Estimates for ideal, clean interfaces

Within estimated r²SCAN+rVV10, PtSe<sub>2</sub>(0001) [P-3m1] deposited on Rb<sub>2</sub>PbCl<sub>6</sub>(111) [Fm-3m] (remark: this method failed a lab check: work of separation) is found to have an interface separation energy of 0.3 J/m2.
NbAu<sub>2</sub>(11-20) [P6/mmm] deposited on Nb<sub>2</sub>Se<sub>9</sub>(001) [P-1] was studied in estimated r²SCAN+rVV10 (remark: this method failed a lab check: work of separation), where its interface separation energy equals 1.8 J/m2.
Within estimated r²SCAN+rVV10, P63/mmc Nb2AlC(0001) on R3m MoS2(0001) (remark: this method failed a lab check: work of separation) is found to have an interface separation energy of 2.4 J/m2.
Within estimated r²SCAN+rVV10, Zr<sub>5</sub>Si<sub>3</sub>(10-10) [P6<sub>3</sub>/mcm] deposited on RbCl(110) [Fm-3m] (remark: this method failed a lab check: work of separation) is found to have an interface separation energy of 0.7 J/m2.
ScAl<sub>3</sub>(111) [Pm-3m] deposited on Nd<sub>2</sub>O<sub>3</sub>(0001) [P-3m1] was studied in estimated r²SCAN+rVV10 (remark: this method failed a lab check: work of separation), where its interface separation energy equals 1.2 J/m2.
Ag(100) [Fm-3m] deposited on CuFeO<sub>2</sub>(01-12) [R-3m] was studied in estimated r²SCAN+rVV10 (remark: this method failed a lab check: work of separation), where its interface separation energy equals 1.1 J/m2.
Ru(0001) [P6<sub>3</sub>/mmc] deposited on SrMg<sub>2</sub>Bi<sub>2</sub>(0001) [P-3m1] was studied in estimated r²SCAN+rVV10 (remark: this method failed a lab check: work of separation), where its interface separation energy equals 2.2 J/m2.
ScB<sub>12</sub>(111) [Fm-3m] deposited on RbLaSe<sub>2</sub>(0001) [R-3m] was studied in estimated r²SCAN+rVV10 (remark: this method failed a lab check: work of separation), where its interface separation energy equals 0.5 J/m2.
CuAu(001) [P4/mmm] deposited on NaI(100) [Fm-3m] was studied in estimated r²SCAN+rVV10 (remark: this method failed a lab check: work of separation), where its interface separation energy equals 0.7 J/m2.
Within estimated r²SCAN+rVV10, TaIr<sub>3</sub>(100) [Pm-3m] deposited on Ca<sub>2</sub>GeO<sub>4</sub>(010) [Pnma] (remark: this method failed a lab check: work of separation) is found to have an interface separation energy of 1.5 J/m2.
a Bi(0001) coating on Ti-ended Ti<sub>2</sub>GaC(0001) was studied in estimated r²SCAN+rVV10 (remark: this method has passed no lab check, and failed one on pairs that react), where its work of interfacial separation per unit area equals 2.2 J/m2.
Within estimated r²SCAN+rVV10, TiN(100) [Fm-3m] deposited on Th(100) [Fm-3m] is found to have an interface separation energy of 1.9 J/m2.